Compound; Theory; Remark; Hole barrier from the first layer into the second [eV]
In₀.₇₅Ga₀.₂₅As₀.₃₁₂₅P₀.₆₈₇₅/GaAs heterojunction, (001) orientation, at the in-plane lattice constant of GaAs; ML-HSE06+SOC; this method failed a lab check; -0.13
AlGaP (Al fraction 0.125)/AlP heterojunction, (110) orientation, at the in-plane lattice constant of Al₀.₂₅Ga₀.₇₅P; ML-HSE06+SOC; this method failed a lab check; 0.52
Al₀.₉₃₇₅Ga₀.₀₆₂₅P₀.₇₅Sb₀.₂₅/InAlP (In fraction 0.8125) heterojunction, (001) orientation, at the in-plane lattice constant of InP; ML-HSE06+SOC; this method failed a lab check; 0.34
In₀.₇₅Al₀.₂₅As₀.₇₅Sb₀.₂₅/In₀.₆₂₅Ga₀.₃₇₅As₀.₇₅Sb₀.₂₅ heterojunction, (001) orientation, at the in-plane lattice constant of GaSb; ML-HSE06+SOC; this method failed a lab check; -0.14
Zn₀.₈₇₅Cd₀.₀₆₂₅Mg₀.₀₆₂₅Se/In₀.₅Al₀.₀₆₂₅Ga₀.₄₃₇₅As heterojunction, (110) orientation, at the in-plane lattice constant of GaAs; ML-HSE06+SOC; this method failed a lab check; -1.14
ZnS0.5Te0.5/AlAs on GaAs(001); ML-HSE06+SOC; this method failed a lab check; 0.10
In0.8125Al0.1875P/Al0.6875Ga0.3125As0.6875Sb0.3125 on InAs(001); ML-HSE06+SOC; this method failed a lab check; -0.43
AlPSb (Sb fraction 0.375)/Al₀.₆₂₅Ga₀.₃₇₅As₀.₂₅Sb₀.₇₅ heterojunction, (001) orientation, at the in-plane lattice constant of InP; ML-HSE06+SOC; this method failed a lab check; -0.53
AlGaAs (Al fraction 0.6875)/In₀.₁₈₇₅Al₀.₅₆₂₅Ga₀.₂₅As heterojunction, (110) orientation, at the in-plane lattice constant of GaAs; ML-HSE06+SOC; this method failed a lab check; -0.17
InP/In₀.₂₅Ga₀.₇₅As₀.₄₃₇₅P₀.₅₆₂₅ heterojunction, (110) orientation, at the in-plane lattice constant of InP; ML-HSE06+SOC; this method failed a lab check; -0.38
In0.25Al0.3125Ga0.4375N/Mg0.125Cd0.125Zn0.75O on ZnO(10−10); ML-HSE06+SOC; this method failed a lab check; -0.02
In₀.₂₅Al₀.₅₆₂₅Ga₀.₁₈₇₅As/GaAs₀.₁₂₅P₀.₀₆₂₅Sb₀.₈₁₂₅ heterojunction, (001) orientation, at the in-plane lattice constant of Hg₀.₂₅Zn₀.₇₅Se; ML-HSE06+SOC; this method failed a lab check; -1.13
InGaAs (In fraction 0.5)/Al₀.₄₃₇₅Ga₀.₅₆₂₅As₀.₁₂₅Sb₀.₈₇₅ heterojunction, (001) orientation, at the in-plane lattice constant of InP; ML-HSE06+SOC; this method failed a lab check; -0.57
AlGaP (Al fraction 0.0625)/AlGaP (Al fraction 0.75) heterojunction, (110) orientation, at the in-plane lattice constant of GaP; ML-HSE06+SOC; this method failed a lab check; 0.40
InAlN (In fraction 0.25)/AlN heterojunction, (0001) orientation, at the in-plane lattice constant of ZnO; ML-HSE06+SOC; this method failed a lab check; 0.18
In₀.₁₈₇₅Al₀.₈₁₂₅As₀.₅₆₂₅P₀.₄₃₇₅/AlAsSb (Sb fraction 0.5) heterojunction, (110) orientation, at the in-plane lattice constant of Zn₀.₈₇₅Mg₀.₁₂₅S; ML-HSE06+SOC; this method failed a lab check; -0.91
AlSb/CdSSe (Se fraction 0.375) heterojunction, (001) orientation, at the in-plane lattice constant of InP; ML-HSE06+SOC; this method failed a lab check; 1.63
Hg0.5Cd0.5S/Hg0.1875Cd0.8125S on InP(001); ML-HSE06+SOC; this method failed a lab check; 0.19
In0.9375Ga0.0625As0.25P0.75/In0.875Al0.125As on Zn0.625Cd0.375Se(001); ML-HSE06+SOC; this method failed a lab check; -0.35
AlPSb (Sb fraction 0.3125)/AlGaAs (Al fraction 0.875) heterojunction, (001) orientation, at the in-plane lattice constant of GaAs₀.₆₂₅P₀.₃₇₅; ML-HSE06+SOC; this method failed a lab check; 0.38
AlPSb (Sb fraction 0.8125)/InAlAs (In fraction 0.3125) heterojunction, (001) orientation, at the in-plane lattice constant of Al₀.₇₅Ga₀.₂₅Sb; ML-HSE06+SOC; this method failed a lab check; 0.22
AlGaSb (Al fraction 0.875)/InGaAs (In fraction 0.5) heterojunction, (001) orientation, at the in-plane lattice constant of InAs₀.₂₅P₀.₇₅; ML-HSE06+SOC; this method failed a lab check; 0.40
AlGaSb (Al fraction 0.75)/In₀.₈₁₂₅Al₀.₁₈₇₅As₀.₉₃₇₅Sb₀.₀₆₂₅ heterojunction, (001) orientation, at the in-plane lattice constant of GaSb; ML-HSE06+SOC; this method failed a lab check; 0.29
GaSb/GaAs heterojunction, (001) orientation, at the in-plane lattice constant of InAs; ML-HSE06+SOC; this method failed a lab check; 0.27